Values estimated by a neural network for known or invented materials (not calculations).

Calculations on CrNiB8 (P2/m) with ML-DFT-r2SCAN yield an enthalpy of formation of -0.13 eV/atom.